Machine-learning estimates for known or invented materials (not first-principles results).

- AlIn3As4 in P-43m, substitutional silicon on the aluminum site (Si_Al), Δμ at the growth limit of lowest defect ΔHf: ML-r2SCAN+rVV10 with HSE06 band edges (remark: further charges may be stable) formation energy with the Fermi level at midgap 0.17 eV
- ScBO3 in R-3c, Pt on O's site, in the growth that favours it most: ML-r2SCAN with HSE06 band edges (remark: further charges may be stable) formation energy with the Fermi level at midgap 4.31 eV
- CuZn2AlSe4 in I-4, interstitial C: an ML model of the study of a defect (r2SCAN, against HSE06's band edges) (remark: further charges may be stable) defect formation energy E_f (EF at midgap, most favorable chemical potentials) 4.74 eV
- TeO2 in P212121, Sb on Te's site, in the growth that favours it most: ML-r2SCAN with HSE06 band edges (remark: further charges may be stable) formation energy with the Fermi level at midgap 0.54 eV
- W2SeS3 in Pm, substitutional niobium on the tungsten site (Nb_W), Δμ at the growth limit of lowest defect ΔHf: ML-r2SCAN+rVV10 with HSE06 band edges (remark: further charges may be stable) formation energy with the Fermi level at midgap -0.51 eV
- Al2CaBa2As4 in C2/m, substitutional lithium on the calcium site (Li_Ca), Δμ at the growth limit of lowest defect ΔHf: ML-r2SCAN+rVV10 with HSE06 band edges (remark: further charges may be stable) formation energy with the Fermi level at midgap 0.76 eV
- Ga2SrO4 in P21/c, substitutional iron on the gallium site (Fe_Ga): an ML model of the study of a defect (r2SCAN, against HSE06's band edges, with one trapped carrier's self-interaction removed) (remark: further charges may be stable) defect formation energy E_f (EF at midgap, most favorable chemical potentials) 0.26 eV
- TaAgS3 in Cc, substitutional strontium on the silver site (Sr_Ag): an ML model of the study of a defect (r2SCAN, against HSE06's band edges) (remark: further charges may be stable) defect formation energy E_f (EF at midgap, most favorable chemical potentials) 1.21 eV
- AlAs in P63mc, arsenic on the aluminum site (As_Al), Δμ at the growth limit of lowest defect ΔHf: ML-r2SCAN+rVV10 with HSE06 band edges (remark: further charges may be stable) formation energy with the Fermi level at midgap 1.53 eV
- SnAg2Te2Se in Cmc21, substitutional fluorine on the tellurium site (F_Te), Δμ at the growth limit of lowest defect ΔHf: ML-r2SCAN+rVV10 with HSE06 band edges (remark: further charges may be stable) formation energy with the Fermi level at midgap 1.19 eV
- Mg2SeS in P3m1, substitutional lithium on the magnesium site (Li_Mg), Δμ at the growth limit of lowest defect ΔHf: ML-r2SCAN with HSE06 band edges (remark: further charges may be stable) formation energy with the Fermi level at midgap 0.27 eV
- PdS in P42/m, palladium vacancy defect (Vac_Pd), Δμ at the growth limit of lowest defect ΔHf: ML-r2SCAN with HSE06 band edges (remark: further charges may be stable) formation energy with the Fermi level at midgap 1.91 eV
- Hf2LiN3 in Immm, hafnium vacancy defect (Vac_Hf), Δμ at the growth limit of lowest defect ΔHf: ML-r2SCAN with HSE06 band edges (remark: further charges may be stable) formation energy with the Fermi level at midgap 6.28 eV
- MgAl2S4 in R-3m, Tb on Al's site, in the growth that favours it most: ML-r2SCAN+rVV10 with HSE06 band edges (remark: further charges may be stable) formation energy with the Fermi level at midgap 0.72 eV
- BeZn2Te3 in Cmc21, zinc on the tellurium site (Zn_Te), Δμ at the growth limit of lowest defect ΔHf: ML-r2SCAN+rVV10 with HSE06 band edges (remark: further charges may be stable) formation energy with the Fermi level at midgap 2.89 eV
- Ga8In4Ca6SbAs15 in I41/acd, palladium interstitial defect (Pd_i), Δμ at the growth limit of lowest defect ΔHf: ML-r2SCAN+rVV10 with HSE06 band edges (remark: further charges may be stable) formation energy with the Fermi level at midgap 1.09 eV